Surrogate-model predictions

{"formula": "Im-3m Nb(111)/Cmcm CrB(111) junction", "xc": "ML-predicted r²SCAN+rVV10", "work of separation (WoS) [J/m^2]": 4.52}
{"formula": "Pbcn Mo2C(101) on I4/mmm Ba2PbO4(112)", "xc": "ML-predicted r²SCAN+rVV10", "remark": "this method failed a lab check: work of separation", "work of separation (WoS) [J/m^2]": 3.34}
{"formula": "P63/mmc Lu(0001)/R-3m HgIn(01-12) junction", "xc": "ML-predicted r²SCAN+rVV10", "work of separation (WoS) [J/m^2]": 2.46}
{"formula": "LaAlO3(10−10) (rhombohedral perovskite type) with a Mg(0001) overlayer", "xc": "ML-predicted r²SCAN+rVV10", "remark": "this method failed a lab check: a work of adhesion's change between two substrates", "interfacial cleavage energy [J/m^2]": 0.93}
{"formula": "P63/mmc Ti2GaN(0001)/F-43m BeTe(111)B junction", "xc": "ML-predicted r²SCAN+rVV10", "remark": "this method failed a lab check: work of separation", "work of separation (WoS) [J/m^2]": 2.42}
{"formula": "P63/mmc Hf2S(0001)/I4/mmm NbPd3(112) junction", "xc": "ML-predicted r²SCAN+rVV10", "work of separation (WoS) [J/m^2]": 4.28}
{"formula": "P-1 HfZrO4(001) [baddeleyite (001)]/Cmc21 Rb2S3(010) junction", "xc": "ML-predicted r²SCAN+rVV10", "work of separation (WoS) [J/m^2]": 1.02}
{"formula": "N-ended TaN(10−12) (tungsten carbide structure) with a Li(110) overlayer", "xc": "ML-predicted r²SCAN+rVV10", "remark": "this method has passed no lab check, and failed one on pairs that react", "interfacial cleavage energy [J/m^2]": 2.47}
{"formula": "Fm-3m Al(100)/F-43m TiPtSn(110) junction", "xc": "ML-predicted r²SCAN+rVV10", "remark": "this method failed a lab check: work of separation", "work of separation (WoS) [J/m^2]": 2.59}
{"formula": "Fm-3m Fe3Al(111)/P63/mmc Re(0001) junction", "xc": "ML-predicted r²SCAN+rVV10", "work of separation (WoS) [J/m^2]": 4.21}
{"formula": "La(001) on ZnO(11−20) (wurtzite structure)", "xc": "ML-predicted r²SCAN+rVV10", "remark": "this method failed a lab check: a work of adhesion's change between two substrates", "interfacial cleavage energy [J/m^2]": 2.29}
{"formula": "I-42m Cu2ZnSiTe4(001)/Fd-3m Ge(110) junction", "xc": "ML-predicted r²SCAN+rVV10", "work of separation (WoS) [J/m^2]": 0.84}
{"formula": "I4/mmm Y2BiO2(001)/Cmc21 MoP2(111) junction", "xc": "ML-predicted r²SCAN+rVV10", "work of separation (WoS) [J/m^2]": 2.52}
{"formula": "C2/m Pt3Si(10-1) on P21/m ZrSe3(001)", "xc": "ML-predicted r²SCAN+rVV10", "remark": "this method failed a lab check: work of separation", "work of separation (WoS) [J/m^2]": 0.91}
{"formula": "P4/mbm Hf3Ge2(110) on Cmc21 Ge2ON2(100)", "xc": "ML-predicted r²SCAN+rVV10", "remark": "this method failed a lab check: work of separation", "work of separation (WoS) [J/m^2]": 3.98}
{"formula": "R-3m LiPb(01-12)/P21/m TaS3(10-1) junction", "xc": "ML-predicted r²SCAN+rVV10", "work of separation (WoS) [J/m^2]": 0.72}
{"formula": "P4/mbm V3B2(110) on I4/mmm ZrAl3(101)", "xc": "ML-predicted r²SCAN+rVV10", "work of separation (WoS) [J/m^2]": 3.85}
{"formula": "Fm-3m LaMg3(100) on R-3c NaNO3(10-11)", "xc": "ML-predicted r²SCAN+rVV10", "remark": "this method failed a lab check: work of separation", "work of separation (WoS) [J/m^2]": 0.85}
{"formula": "Pm-3m ScRh3(110) on I41/a CaZnF4(101)", "xc": "ML-predicted r²SCAN+rVV10", "remark": "this method failed a lab check: work of separation", "work of separation (WoS) [J/m^2]": 1.87}
{"formula": "Fm-3m Ag(111) on P63mc CdSe(0001)B", "xc": "ML-predicted r²SCAN+rVV10", "remark": "this method failed a lab check: work of separation", "work of separation (WoS) [J/m^2]": 0.98}
{"formula": "BaF2(110) (fluorite type) with a Ca(001) overlayer", "xc": "ML-predicted r²SCAN+rVV10", "remark": "this method failed a lab check: a work of adhesion's change between two substrates", "interfacial cleavage energy [J/m^2]": 0.61}
{"formula": "Pm-3m MgAu(111)/P63/mmc Ti2GaN(0001) junction", "xc": "ML-predicted r²SCAN+rVV10", "work of separation (WoS) [J/m^2]": 3.4}
{"formula": "Pnnm Zr2Se(010)/Pnma IrSi(010) junction", "xc": "ML-predicted r²SCAN+rVV10", "work of separation (WoS) [J/m^2]": 3.44}
{"formula": "P6/mmm CoSn(10-10)/P-3m1 PtSe2(0001) junction", "xc": "ML-predicted r²SCAN+rVV10", "work of separation (WoS) [J/m^2]": 1.33}